At the ML-HSE06+SOC level, a Zn0.375Mg0.625Se0.625Te0.375/AlxGa1−xAs (x = 0.25) heterostructure, (001) orientation, at the in-plane lattice constant of GaAs (remark: this method failed a lab check) shows a conduction band offset (second layer relative to the first layer) of -0.1 eV.

According to ML-HSE06+SOC, In0.1875Al0.8125As/In0.5Al0.0625Ga0.4375P on Si0.95Ge0.05(110) (remark: this method failed a lab check) has a conduction band offset (second layer relative to the first layer) of 0.3 eV.

At the ML-HSE06+SOC level, an AlxGa1−xP (x = 0.8125)/AlxGa1−xP (x = 0.6875) heterostructure, (110) orientation, at the in-plane lattice constant of GaAs (remark: this method failed a lab check) shows a conduction band offset (second layer relative to the first layer) of 0.1 eV.

At the ML-HSE06+SOC level, an AlxGa1−xAs (x = 0.75)/Cd0.25Mg0.75S0.75Se0.25 heterostructure, (001) orientation, at the in-plane lattice constant of GaAs (remark: this method failed a lab check) shows a conduction band offset (second layer relative to the first layer) of -0.3 eV.

At the ML-HSE06+SOC level, an AlxGa1−xSb (x = 0.6875)/AlxGa1−xSb (x = 0.875) heterostructure, (001) orientation, at the in-plane lattice constant of AlAs0.4375Sb0.5625 (remark: this method failed a lab check) shows a conduction band offset (second layer relative to the first layer) of 0.0 eV.

According to ML-HSE06+SOC, a Hg0.4375Cd0.5625S0.0625Se0.9375/Zn0.25Mg0.75Se0.0625Te0.9375 heterostructure, (001) orientation, at the in-plane lattice constant of CdS0.25Te0.75 (remark: this method failed a lab check) has a conduction band offset (second layer relative to the first layer) of 1.7 eV.

According to ML-HSE06+SOC, a CdS/Hg0.125Zn0.5Mg0.375Se heterostructure, (110) orientation, at the in-plane lattice constant of InP (remark: this method failed a lab check) has a conduction band offset (second layer relative to the first layer) of 0.4 eV.

At the ML-HSE06+SOC level, a GaSb/In0.125Al0.875As0.0625Sb0.9375 heterostructure, (001) orientation, at the in-plane lattice constant of InAs (remark: this method failed a lab check) shows a conduction band offset (second layer relative to the first layer) of 0.4 eV.

According to ML-HSE06+SOC, an In0.5Al0.3125Ga0.1875Sb/In0.4375Ga0.5625As0.375Sb0.625 heterostructure, (001) orientation, at the in-plane lattice constant of In0.375Al0.625As (remark: this method failed a lab check) has a conduction band offset (second layer relative to the first layer) of -0.3 eV.

At the ML-HSE06+SOC level, an InAs1−xSbx (x = 0.125)/AlP heterostructure, (110) orientation, at the in-plane lattice constant of InP0.5Sb0.5 (remark: this method failed a lab check) shows a conduction band offset (second layer relative to the first layer) of 0.4 eV.

According to ML-HSE06+SOC, a MgS1−xTex (x = 0.25)/Al0.6875Ga0.3125As0.0625P0.9375 heterostructure, (110) orientation, at the in-plane lattice constant of ZnSe (remark: this method failed a lab check) has a conduction band offset (second layer relative to the first layer) of -0.3 eV.

At the ML-HSE06+SOC level, Al0.4375Ga0.5625N/Mg0.375Cd0.0625Zn0.5625O on GaN(0001) (remark: this method failed a lab check) shows a conduction band offset (second layer relative to the first layer) of -0.6 eV.